ML-DFT (r2SCAN) gives glassy La0.49Hf0.3Y0.21O1.348N0.201 (remark: a learned potential made the glass) a static relative permittivity of 23.1.